According to ML-r²SCAN+rVV10 with HSE06 band edges, P-4m2 AlInP2(100) [zincblende (110)]/P42/mnm SnO2(110) has a valence band offset E_v(film) − E_v(substrate) of 2.43 eV.
At the ML-r²SCAN+rVV10 level, Fd-3m Si(100) covered by Pnma GeSe(100) (remark: this method failed a lab check) shows a work of separation per unit area of 1.14 J/m².
At the ML-r²SCAN with HSE06 band edges level, Au2Bi on H-terminated diamond(111) (remark: this method failed a lab check) shows a barrier height Φ_Bn of 4.76 eV.
At the ML-DFT-r2SCAN level, a dilute Te impurity in hexagonal Ru (P63/mmc) shows an enthalpy of solution from the pure element of 1.91 eV.
At the ML-r²SCAN+rVV10 level, melt-quenched amorphous arsenic-tellurium-selenium (29 at.% As, 26 at.% Te and 45 at.% Se) (remark: a learned potential made the glass) shows a density of 4.83 g/cc.
According to ML-DFT-r2SCAN, tetragonal Ca2Ir4ZnSi3 (P-4m2) has an estimated band gap of 0.00 eV.
According to ML-DFT-PBEsol, the tetragonal CaCu4P3(100) surface (P4/mmm) has a surface energy per unit area of 0.99 J/m².
At the ML-r²SCAN+rVV10 level, Sr4OsO6 (R-3c) shows an estimated band gap of 0.42 eV.
At the ML-DFT-r2SCAN level, melt-quenched amorphous Al12.5Si12.1Sr7.8Sc6.7O60.9 (remark: a learned potential made the glass) shows an estimated bandgap with tail states of 4.37 eV.
According to ML-HSE06 with spin–orbit coupling, the interface of Al0.625Ga0.375As0.6875P0.3125 with Al0.625Ga0.375As0.625Sb0.375, strained to GaSb (001) (remark: this method failed a lab check) has a conduction band offset E_c(second layer) − E_c(first layer) of 0.37 eV.
According to ML-r²SCAN+rVV10, Ra2Ga3Ge3P2S15 (P-1) has a CBM effective mass of 1.76 m_0.
At the ML-r²SCAN+rVV10 level, rhombohedral Ba2Sr2ZnTiSb2O12 (R-3) shows an E_form of -2.69 eV atom⁻¹.
According to ML-HSEsol, monoclinic ScIn31Sb16P16 (C2) has an estimated band gap of 0.84 eV.
According to ML-DFT-r2SCAN, the tetragonal Tm2MgGe2(211) surface (P4/mbm) has a surface energy per unit area of 1.32 J/m².
At the ML-r²SCAN+rVV10 level, the Nb2CS2/WS2 monolayer contact shows an unrelaxed work of separation W_sep of 0.33 J/m².
According to ML-r²SCAN+rVV10, Pd(001)/N-terminated ε-Fe2N-type Ta2N(11−21) (remark: this method failed a lab check) has an interface separation energy of 3.17 J/m².
According to ML-DFT-r2SCAN, a single Ag ↔ Ba site swap in trigonal AgBaAl2S4 (P31m) (charge: 0) has an energy cost of swapping two nearby atoms of 0.87 eV.
According to ML-DFT-r2SCAN, trigonal Y2MgO4 (P-3m1) has an ε(0) of 15.5.
At the ML-DFT-r2SCAN level, Mg2ZnGa (I4/mcm) shows an E_form of -0.08 eV atom⁻¹.
At the ML-DFT-r2SCAN level, copper containing dissolved lithium at 900 kelvin shows a grain-boundary segregation free energy ΔG_seg of -0.23 eV.
At the ML-DFT-HSE06 level, Ba_Cd in rhombohedral BaCd2Se3 (R-3m) (remark: further charges may be stable) shows a (+1/0) level relative to the valence band maximum of 0.08 eV.
According to ML-RPBE, the rhombohedral Ba2Mg15Al2(10-11) surface (R-3m) has a RPBE-calculated hydrogen adsorption energy ΔE_H* of -0.24 eV.
At the ML-DFT-r2SCAN level, rhombohedral NaMg4As3 (R-3m) shows a hole mass of 0.74 m_0.
At the ML-r²SCAN+rVV10 level, the Pd(100)/h-BN monolayer contact shows an unrelaxed work of separation W_sep of 0.62 J/m².
According to ML-DFT-HSE06, monoclinic LiCd4Cu7Ge4Se16 (Pc) has an electronic part of the relative permittivity (ε_el) of 7.83.
According to ML-DFT-r2SCAN, amorphous SiO2/HfO2 with an oxide layer of 75% Sn and 25% V (remark: a learned potential made the glass; this method failed a lab check; the HfO2 is largely crystalline) has a threshold voltage shift of -0.080 V.
According to ML-DFT-r2SCAN, amorphous Si94Ta6 oxynitride with 20% N (remark: a learned potential made the glass) has an estimated bandgap with tail states of 2.92 eV.
At the ML-r²SCAN+rVV10 level, amorphous Ge22Sb21S57 (remark: a learned potential made the glass) shows a Young's modulus E of 21.6 GPa.
At the ML-DFT-r2SCAN level, tetragonal CuZnInSe3 (I-42d) shows a bulk elastic modulus of 62 GPa.
According to ML-r²SCAN+rVV10, triclinic Hg2TeAs2PSe2S2 (P-1) has an estimated band gap of 1.05 eV.
According to ML-r²SCAN+rVV10 with HSE06 band edges, Sn(100)/orthorhombic perovskite-type SrHfO3(001) has a barrier height Φ_Bn of 1.86 eV.
At the ML-r²SCAN+U level, cubic BHfO3 (Pm-3m) shows an E_form of -2.76 eV atom⁻¹.